Calculated results with some random noise added

crystal & case & functional & remark & result \\
\hline
α-Al2O3 & nearest-neighbour configuration of a single Ti atom replacing Al and the C-on-O substitution & approximate HSE06 & C_O–Ti_Al(-3) has rearranged away from the named sites & binding energy (positive if they attract) (C_O(-2) + Ti_Al(-1) → C_O–Ti_Al(-3)) -0.72 eV \\
3C-SiC & substitutional Al on the Si sublattice next to C replacing a Si atom & approximate HSE06 & - & 0/-1 charge-state transition energy above the VBM 0.16 eV \\